Machine-learning estimates, not calculations

- film of hexagonal Pd2Si(0001) on hexagonal NdGa2(0001): ML-predicted r2SCAN+rVV10 ideal work of separation 2.9 J/m²
- Fdd2 Sr3As4(110) on R-3m CuCrO2(1-102): ML-predicted r2SCAN+rVV10 ideal work of separation 1.01 J/m²
- film of rhombohedral Al2O3(01-12) on palmierite-type Ba3V2O8(0001): ML-predicted r2SCAN+rVV10 ideal work of separation 0.8 J/m²
- film of rhombohedral Ti5Al2C3(0001) on cubic Rb2S(110): ML-predicted r2SCAN+rVV10 (remark: this method failed a lab check: work of separation) ideal work of separation 1.08 J/m²
- film of tetragonal CuMnAs(001) on cubic CdS(100): ML-predicted r2SCAN+rVV10 (remark: this method failed a lab check: work of separation) ideal work of separation 1.8 J/m²
- film of chalcopyrite ZnSnSb2(110) on cubic MgSe2(110): ML-predicted r2SCAN+rVV10 ideal work of separation 0.85 J/m²
- film of tetragonal BaZrN2(001) on B1 NaI(100): ML-predicted r2SCAN+rVV10 ideal work of separation 0.33 J/m²
- film of hexagonal Li3As(0001) on hexagonal BaAgP(11-20): ML-predicted r2SCAN+rVV10 ideal work of separation 0.87 J/m²
- film of fcc Pt(110) on tetragonal TaMoN(001): ML-predicted r2SCAN+rVV10 ideal work of separation 2.8 J/m²
- Pm-3m ThRh3(111) on Pm-3m CoAl(100): ML-predicted r2SCAN+rVV10 ideal work of separation 4.37 J/m²
- Pm-3m CoAl(100) on P4/mmm MnPt(101): ML-predicted r2SCAN+rVV10 ideal work of separation 4.69 J/m²
- film of hexagonal Mg(10-11) on β′-TaRu(111): ML-predicted r2SCAN+rVV10 ideal work of separation 3.22 J/m²
- film of tetragonal BaTe2(112) on cubic Ge(110): ML-predicted r2SCAN+rVV10 ideal work of separation 0.98 J/m²
- P63/mmc Co(0001) on Pm-3m ScPt(110): ML-predicted r2SCAN+rVV10 ideal work of separation 3.26 J/m²
- F-43m InP(100) on R3m GeTe(11-20): ML-predicted r2SCAN+rVV10 ideal work of separation 0.84 J/m²
- film of hexagonal La(0001) on columbite MgNb2O6(100): ML-predicted r2SCAN+rVV10 (remark: this method failed a lab check: work of separation) ideal work of separation 1.57 J/m²
- film of cubic BN(110) on orthorhombic GdAlO3(001): ML-predicted r2SCAN+rVV10 ideal work of separation 2.39 J/m²
- film of rhombohedral Ti2O3(0001) on cubic Ge(111): ML-predicted r2SCAN+rVV10 (remark: this method failed a lab check: work of separation) ideal work of separation 1.28 J/m²
- rock salt-type TiC(110)/Mo(110) interface: ML-predicted r2SCAN+rVV10 (remark: this method has passed no lab check, and failed one on pairs that react) ideal work of separation 5.23 J/m²
- film of tetragonal FePt(100) on orthorhombic Sb2S3(100): ML-predicted r2SCAN+rVV10 (remark: this method failed a lab check: work of separation) ideal work of separation 2.2 J/m²
- film of fcc Pd(111) on hexagonal Hf5Al3N(10-10): ML-predicted r2SCAN+rVV10 ideal work of separation 4.82 J/m²
- R-3m MgCN2(01-12) on Immm CsO(011): ML-predicted r2SCAN+rVV10 ideal work of separation 0.33 J/m²
- film of orthorhombic W2C(010) on cubic HfRu(111): ML-predicted r2SCAN+rVV10 ideal work of separation 5.06 J/m²
- Pbam Y4C5(110) on R-3m LiPb(10-11): ML-predicted r2SCAN+rVV10 ideal work of separation 1.42 J/m²